Neural-network predictions for real and hypothetical materials.

Compound; Symmetry; Theory; Elastic modulus c66 [GPa]
Nb3 Pd4 Rh1; Pm, monoclinic; ML-r²SCAN; 71.3
Ba2 Lu2 O5; P4/mmm, tetragonal; ML-r²SCAN; 79.3